Machine-learning estimates, not calculations

monoclinic HfO2, vacancy-assisted As on O sites (with V_O) with charge +1 by surrogate r2SCAN -> migration energy 2.87 eV
InGaZnO4 (P2/m), iodine on the oxygen site next to nitrogen substituting for oxygen, an ordered alloy by surrogate HSE06 -> binding energy (positive if they attract) (Fermi level at the conduction band's bottom) 0.67 eV
C (Fd-3m), substitutional Y on the C sublattice diffusing with a C vacancy with charge 0, diamond-cubic by estimated r2SCAN -> kinetic barrier to long-range diffusion 9.69 eV
wurtzite GaN (P63mc), As_Ga-V_Ga pair by ML-predicted HSE06 -> complex binding energy, As_Ga(+2) + v_Ga(0) → As_Ga–v_Ga(+2) 0.75 eV
bulk 2H-WS2, nearest-neighbor pair of the S vacancy and substitutional Re on the W sublattice by ML-predicted HSE06 -> Fermi-level-dependent binding energy at the valence band's top 0.02 eV
bixbyite In2O3, Nb substituting for In directly beside one Ga atom in place of a host In atom by surrogate HSE06 -> neutral binding energy 0.12 eV
wurtzite ZnO, single Re atom replacing Zn with an interstitial Mn atom as its nearest neighbour by ML-HSE06 -> binding energy of the +1 complex 0.65 eV
diamond cubic Si, substitutional Se on the Si sublattice next to a Cr interstitial by ML-predicted HSE06 (remark: shallow levels aren't counted) -> location of ε(+2/+1) above the valence band edge 0.23 eV
zinc-blende GaP, Ta at a site normally held by Ga next to interstitial Cr by ML-estimated HSE06 -> association energy for Ta_Ga(0) + Cr_i(0) → Ta_Ga–Cr_i(0) 0.81 eV
GaAs, As-site F with an adjacent As vacancy in charge state +3, zinc-blende by ML-r2SCAN -> long-range migration barrier 2.25 eV
4H-SiC, P substituting for C as a nearest neighbour of the V_C defect by ML-HSE06 -> pair binding energy (P_C(+1) + v_C(+2) → P_C–v_C(+3)) -0.5 eV
α-quartz SiO2, K on the Si sublattice directly beside Al occupying one Si site by ML-predicted HSE06 (remark: shallow levels aren't counted) -> transition level above valence band (0/-1) 2.34 eV